Surrogate-model predictions

crystal & theory & remark & work of separation [J/m²] \\
\hline
rhombohedral PtCoO₂(011̄2)/cubic PdCu₃(100) junction & ML-estimated r2SCAN+rVV10 & - & 2.5 \\
C-ended W₂C(110) covered by Pt(111) & ML-estimated r2SCAN+rVV10 & this method has passed no lab check, and failed one on pairs that react & 3.8 \\
Pm-3m ZrIr3(100) on Fm-3m SnF3(100) & ML-estimated r2SCAN+rVV10 & this method failed a lab check: work of separation & 1.4 \\
cubic Ni(100)/hexagonal LaZn₅(101̄0) junction & ML-estimated r2SCAN+rVV10 & - & 3.6 \\
P6/mmm La10Si8O3(10-10) on P63/mmc Be(0001) & ML-estimated r2SCAN+rVV10 & - & 2 \\
tetragonal NiF₂(110)/TiO₂(110) [P4₂/mnm] junction & ML-estimated r2SCAN+rVV10 & - & 1.9 \\
Pm-3m Ti3InN(110) on P-3m1 BaMg2Sb2(0001) & ML-estimated r2SCAN+rVV10 & this method failed a lab check: work of separation & 2.2 \\
Fm-3m Rh(110) on F-43m BP(100) & ML-estimated r2SCAN+rVV10 & this method failed a lab check: work of separation & 5 \\
hexagonal Pt₂Si₃(0001)/cubic V₃Sb(100) junction & ML-estimated r2SCAN+rVV10 & - & 3.3 \\
hexagonal Ti(101̄0)/orthorhombic Ba₂ZnAs₂(010) junction & ML-estimated r2SCAN+rVV10 & this method failed a lab check: work of separation & 1.4 \\
tetragonal TiAl(001)/hexagonal Pt₂Si₃(101̄0) junction & ML-estimated r2SCAN+rVV10 & - & 4 \\
I-4 Ni3P(110) on Fd-3m LiGa(110) & ML-estimated r2SCAN+rVV10 & - & 2.2 \\
tetragonal Fe₂B(101)/orthorhombic Sr₂Sn(001) junction & ML-estimated r2SCAN+rVV10 & this method failed a lab check: work of separation & 1.6 \\
R-3m Sb(0001) on C2/c Pd5B2(201) & ML-estimated r2SCAN+rVV10 & - & 1.7 \\
Cmcm ZrSi2(010) on Fd-3m C(111) & ML-estimated r2SCAN+rVV10 & this method failed a lab check: work of separation & 5.3 \\
Fm-3m Ag(100) on F-43m CuI(100) & ML-estimated r2SCAN+rVV10 & this method failed a lab check: work of separation & 0.8 \\
I4/mmm Gd2BiO2(001) on R-3m SrCN2(11-20) & ML-estimated r2SCAN+rVV10 & this method failed a lab check: work of separation & 1.4 \\
Ir(001) on AlPO4(10−12) (berlinite structure) & ML-estimated r2SCAN+rVV10 & this method failed a lab check: a work of adhesion's change between two substrates & 0.9 \\
CdF₂(111) covered by Mg(0001) & ML-estimated r2SCAN+rVV10 & this method failed a lab check: a work of adhesion's change between two substrates & 1.7 \\
P63/mcm Nb5N6(0001) on P-3m1 MgO2H2(0001) & ML-estimated r2SCAN+rVV10 & this method failed a lab check: work of separation & 2 \\
P4/mmm NbIr(100) on P-6m2 WN(0001) & ML-estimated r2SCAN+rVV10 & - & 6.1 \\
cubic NbC(100)/tetragonal Ca₂ZnN₂(001) junction & ML-estimated r2SCAN+rVV10 & this method failed a lab check: work of separation & 1 \\
tetragonal Ba₂Nb₅O₉(001)/orthorhombic SrN₆(001) junction & ML-estimated r2SCAN+rVV10 & this method failed a lab check: work of separation & 1 \\
orthorhombic NiGe(011)/orthorhombic HfSi(210) junction & ML-estimated r2SCAN+rVV10 & - & 2.6 \\